## amorphous SiO$_{2}$ with an InW overlayer
ML-DFT (r2SCAN) results
remark: a learned potential made the glass; this method failed a lab check
effective metal work function: 4.1 eV

## MgGaAlSnN$_{4}$ in P$\bar{4}$2$_{1}$c
ML-DFT (r2SCAN) results
average linear thermal expansion coefficient at 300 K: 4 10⁻⁶/K

## Ga3AsO6 in P-1
ML-r2SCAN+U results
rigidity modulus: 50 GPa

## Re(0001) on Al-ended Ti2AlC(0001) (211 MAX structure)
ML-r2SCAN+rVV10 results
remark: this method failed a lab check
ideal work of separation: 4.2 J m-2

## AgSnBi in R$\bar{3}$m
ML-r2SCAN+rVV10 results
formation enthalpy: 0.1 eV per atom

## melt-quenched amorphous HfO$_{2}$-SiO$_{2}$-TeO$_{2}$ (19 mol% SiO$_{2}$ and 7 mol% TeO$_{2}$, balance HfO$_{2}$)
ML-r2SCAN+rVV10 results
remark: a learned potential made the glass
material density: 7.7 g/cm^3

## Y6Pt2AuSe3 in P2/c, neutral Pt vacancy, Pt-rich
ML-DFT (r2SCAN) results
defect formation energy: 2.8 eV

## DyBe$_{2}$RuAu$_{2}$(0 0 1) slab in Pnma
ML-DFT (PBEsol) results
surface energy per unit area: 1.6 J m-2

## Cs$_{4}$Ga$_{3}$Si$_{3}$Te$_{13}$ in P$\bar{3}$1m
ML-DFT (r2SCAN) results
rigidity modulus: 7 GPa

## NaCu$_{2}$As$_{2}$(1 0 1) slab in I4/mmm
ML-DFT (r2SCAN) results
WF: 3.3 eV

## BeFe2B3 in Cmcm
ML-r2SCAN+rVV10 results
formation enthalpy: -0.2 eV per atom

## Li2V(CO3)(PO4) in P21
ML-r2SCAN+U results
electron effective mass: 11 m₀